| Crystal | Space group | Case | Theory | Remark | Result |
|---|---|---|---|---|---|
| Fr2SeCl6 | Fm-3m | - | ML-HSE06 hybrid DFT | - | estimated bandgap energy 3.43 eV |
| BeGd2F8 | P21/c | F vacancy | ML-r2SCAN with HSE06 band edges | further charges may be stable | transition level ε(+/0) measured from the VBM 7.30 eV |
| monoclinic RhTi₂Te₄ | C2/m, #12 | (110) surface plane | ML-r2SCAN meta-GGA | - | surface formation energy 0.40 J m⁻² |
| monoclinic TlTbCl₄ | C2/c, #15 | - | ML-r2SCAN+rVV10 | - | ΔHf -2.24 eV/atom |
| hexagonal Be₂Sn₃O₈ | P6₃mc, #186 | point defect V_Sn | ML-HSE06 hybrid DFT | further charges may be stable | transition level ε(0/-) measured from the VBM 2.06 eV |
| monoclinic RbLiTiCl₆ | C2, #5 | - | ML-HSE06 hybrid DFT | - | estimated bandgap energy 3.68 eV |
| Cmcm TiSi2(021) on C2/c ZnSiO3(010) | - | - | ML-r2SCAN+rVV10 with HSE06 band edges | this method failed a lab check | φBn 1.33 eV |
| cubic CdTe | F4̄3m, #216 | point defect V_Te, growth conditions most conducive to defect formation | ML-r2SCAN+rVV10 with HSE06 band edges | further charges may be stable | E_form (EF at midgap) 1.69 eV |
| trigonal La₇Ta₄B₃Te₅S₄ | P3m1, #156 | - | ML-HSE06 hybrid DFT | - | estimated bandgap energy 0.00 eV |
| hexagonal Cs₂Te₂ | P6₃/m, #176 | point defect V_Cs | ML-r2SCAN+rVV10 with HSE06 band edges | further charges may be stable | transition level ε(0/-) measured from the VBM 0.61 eV |
| CoAl(110) on CaO(001) (rock salt structure) | - | - | ML-r2SCAN+rVV10 with HSE06 band edges | - | φBn 2.87 eV |
| Na0.5Ag0.5TaO3/Ca0.5Pb0.5Hf0.25Ge0.75O3 on La0.5Y0.5LuO3(001) | - | - | an ML model of a dielectric-dependent hybrid with spin–orbit coupling | this method failed a lab check | band offset VBM(Na₀.₅Ag₀.₅TaO₃) − VBM(Ca₀.₅Pb₀.₅Hf₀.₂₅Ge₀.₇₅O₃) -0.42 eV |